These calculated values have been blurred a little, so none is exact.

Approximate HSE06 puts the (+1/0) CTL above the VBM for substitutional In on the Sn site (In$_{Sn}$) in rutile tin dioxide at about -0.22 eV.
If you need the ΔΦ$_{Bn}$ for S for Si in plane 4 (site 1, with 1 Ge and 3 Si as neighbours) at a contact of amorphous Ti0.33(Si,Ge)0.67 on Si0.5Ge0.5, sample 4, approximate r2SCAN (Ansatz, on VASP's structure, k points: 4) gives about -0.5 eV.
The approximate HSE06 number for the (0/-1) CTL below the CBM of B on a lattice site adjacent to Ge on a lattice site (B$_{C}$–Ge$_{C}$) in cubic diamond (carbon) is 4.16 eV.
In the case of Be on In's site next to Mg on In's site in zinc-blende InP (F-43m), the (0/-2) CTL below the CBM from approximate HSE06 is about 1.25 eV.
Approximate HSE06 energy of segregation to the interface from within GaN for the Al$_{0.25}$Ga$_{0.75}$N/GaN(0001) heterostructure with an interfacial N atom replaced by Se (2.85×10¹⁴/cm²): -0.08 eV.
Q: What is the approximate r2SCAN+rVV10 with HSE06 band edges electron injection barrier for the Ta(110) [Im$\bar{3}$m]/TiO$_{2}$(101) [I4$_{1}$/amd] contact (remark: this method failed a lab check: a barrier's change between two metals on one substrate)? A: about 0.1 eV.
When Ca on Ga's site next to Mn on Ga's site in wurtzite GaN (P63mc) is treated with approximate HSE06, the (+1/0) CTL below the CBM is 2.40 eV.
Modelling substitutional Al on the Zn site adjacent to an O-site vacancy (Al$_{Zn}$–V$_{O}$) in wurtzite zinc oxide (P6$_{3}$mc, hexagonal) with approximate HSE06, one finds that the metastable (+2/+1) CTL below the CBM is about 1.47 eV.
Approximate r2SCAN migration barrier height along [0 1 0] for migration of the Y$_{Al}$–V$_{Al}$ pair in θ-alumina (3- charge state): 3.2 eV.
Note on a GaP(100) [F$\bar{4}$3m]/SrMoO$_{4}$(001) [I4$_{1}$/a] junction: electron barrier from SrMoO$_{4}$ into GaP with approximate r2SCAN+rVV10 with HSE06 band edges is 1.5 eV.
Approximate r2SCAN puts the binding energy of the complex for Sn$_{Si}^{×}$ + Zr$_{Si}^{×}$ -> (Sn$_{Si}$–Zr$_{Si}$)$^{×}$ (energy cost of separating the pair) for substitutional Sn on the Si site adjacent to substitutional Zr on the Si site (Sn$_{Si}$–Zr$_{Si}$) in α-quartz silica (P3$_{2}$21, trigonal) at about -0.4 eV.
